Predictions of a model fitted to DFT for possibly hypothetical materials (not calculations):

[ML-r²SCAN+rVV10 shifted to the HSE06 gap] C₉F₁₃P₅O₅ (P2₁, no. 4): theoretical maximum power conversion efficiency of a 0.5 μm thick solar cell from direct absorption = 0.1 %
[ML-r²SCAN+rVV10 shifted to the HSE06 gap] P₁₁H₂₉C₁₇ (Cmc2₁, no. 36): theoretical maximum power conversion efficiency of a 0.5 μm thick solar cell from direct absorption = 0.8 %
[ML-r²SCAN+U shifted to the HSE06 gap] Zn₂SnF₈ (C2/m, no. 12): theoretical maximum power conversion efficiency of a 0.5 μm thick solar cell from direct absorption = 0.0 %
[ML-r²SCAN+U shifted to the HSE06 gap] MnTiTaO₆ (P4₂nm, no. 102): theoretical maximum power conversion efficiency of a 0.5 μm thick solar cell from direct absorption = 5.9 %
[ML-r²SCAN shifted to the HSE06 gap] LuMoO₄F (P1̄, no. 2): theoretical maximum power conversion efficiency of a 0.5 μm thick solar cell from direct absorption = 0.0 %
[ML-r²SCAN+rVV10 shifted to the HSE06 gap] C₁₈H₁₂Te₆ (F23, no. 196): theoretical maximum power conversion efficiency of a 0.5 μm thick solar cell from direct absorption = 5.1 %
[ML-r²SCAN+U shifted to the HSE06 gap] In₂MnAsO₃F₄ (P2₁/c, no. 14): theoretical maximum power conversion efficiency of a 0.5 μm thick solar cell from direct absorption = 6.9 %
[ML-r²SCAN shifted to the HSE06 gap] Nd2Mn3Sb4O12 (P-1): theoretical maximum power conversion efficiency of a 0.5 μm thick solar cell from direct absorption = 4.9 %
[ML-r²SCAN+rVV10 shifted to the HSE06 gap] C₁₁H₁₂Cl₂N₂Te₂ (Fdd2, no. 43): theoretical maximum power conversion efficiency of a 0.5 μm thick solar cell from direct absorption = 13.2 %
[ML-r²SCAN+rVV10 shifted to the HSE06 gap] Sr2H9C3N5O3 (P1): theoretical maximum power conversion efficiency of a 0.5 μm thick solar cell from direct absorption = 0.0 %
[ML-r²SCAN shifted to the HSE06 gap] KCuThS4 (Pba2): theoretical maximum power conversion efficiency of a 0.5 μm thick solar cell from direct absorption = 24.3 %
[ML-r²SCAN+rVV10 shifted to the HSE06 gap] Y₂Te₃ (P2₁/m, no. 11): theoretical maximum power conversion efficiency of a 0.5 μm thick solar cell from direct absorption = 18.3 %
[ML-r²SCAN+U+rVV10 shifted to the HSE06 gap] CdSn₂I₆ (P3̄1m, no. 162): theoretical maximum power conversion efficiency of a 0.5 μm thick solar cell from direct absorption = 5.9 %
[ML-r²SCAN+rVV10 shifted to the HSE06 gap] Mg3CuBr8 (R-3m): theoretical maximum power conversion efficiency of a 0.5 μm thick solar cell from direct absorption = 22.4 %
[ML-r²SCAN shifted to the HSE06 gap] K₂Al(CO₃)(AsO₄) (P2₁/m, no. 11): theoretical maximum power conversion efficiency of a 0.5 μm thick solar cell from direct absorption = 0.0 %
[ML-r²SCAN+rVV10 shifted to the HSE06 gap] Mg2ScCl6 (P-1): theoretical maximum power conversion efficiency of a 0.5 μm thick solar cell from direct absorption = 19.4 %
[ML-r²SCAN shifted to the HSE06 gap] LiY(SO₄)₂ (P2₁/c, no. 14): theoretical maximum power conversion efficiency of a 0.5 μm thick solar cell from direct absorption = 0.0 %
[ML-r²SCAN+U shifted to the HSE06 gap] CuFeSnO₆ (P3̄1c, no. 163): theoretical maximum power conversion efficiency of a 0.5 μm thick solar cell from direct absorption = 26.6 %
[ML-r²SCAN+rVV10 shifted to the HSE06 gap] Ge13H13BrF2O3 (P21): theoretical maximum power conversion efficiency of a 0.5 μm thick solar cell from direct absorption = 4.4 %
[ML-r²SCAN shifted to the HSE06 gap] Na3PoF7 (Cm): theoretical maximum power conversion efficiency of a 0.5 μm thick solar cell from direct absorption = 0.0 %
[ML-r²SCAN shifted to the HSE06 gap] Bi₆CaO₈(SO₄)₂ (C2/m, no. 12): theoretical maximum power conversion efficiency of a 0.5 μm thick solar cell from direct absorption = 0.0 %
[ML-r²SCAN+rVV10 shifted to the HSE06 gap] C₁₀H₁₂IN₃O (P1̄, no. 2): theoretical maximum power conversion efficiency of a 0.5 μm thick solar cell from direct absorption = 1.9 %
[ML-r²SCAN shifted to the HSE06 gap] Rb2Cr2O7 (P-1): theoretical maximum power conversion efficiency of a 0.5 μm thick solar cell from direct absorption = 0.1 %
[ML-r²SCAN shifted to the HSE06 gap] SrCaNb₂O₇ (P2₁/c, no. 14): theoretical maximum power conversion efficiency of a 0.5 μm thick solar cell from direct absorption = 0.0 %
[ML-r²SCAN shifted to the HSE06 gap] KCuO2 (Cmcm): theoretical maximum power conversion efficiency of a 0.5 μm thick solar cell from direct absorption = 1.3 %
[ML-r²SCAN+rVV10 shifted to the HSE06 gap] Be₄GeTe₆ (P2, no. 3): theoretical maximum power conversion efficiency of a 0.5 μm thick solar cell from direct absorption = 14.5 %
[ML-r²SCAN shifted to the HSE06 gap] Ce₃ZnNpS₇ (P6₃, no. 173): theoretical maximum power conversion efficiency of a 0.5 μm thick solar cell from direct absorption = 10.5 %
[ML-r²SCAN shifted to the HSE06 gap] Er₄GaSbS₉ (Aea2, no. 41): theoretical maximum power conversion efficiency of a 0.5 μm thick solar cell from direct absorption = 2.9 %
[ML-r²SCAN shifted to the HSE06 gap] Rb2NiCuF6 (Fm-3m): theoretical maximum power conversion efficiency of a 0.5 μm thick solar cell from direct absorption = 0.1 %
[ML-r²SCAN+rVV10 shifted to the HSE06 gap] C14H19ClO (P21): theoretical maximum power conversion efficiency of a 0.5 μm thick solar cell from direct absorption = 0.0 %
[ML-r²SCAN+rVV10 shifted to the HSE06 gap] Tl₃Bi₃UBr₈ (R3̄m, no. 166): theoretical maximum power conversion efficiency of a 0.5 μm thick solar cell from direct absorption = 20.8 %
[ML-r²SCAN+U shifted to the HSE06 gap] Na₂VF₄ (Imma, no. 74): theoretical maximum power conversion efficiency of a 0.5 μm thick solar cell from direct absorption = 0.2 %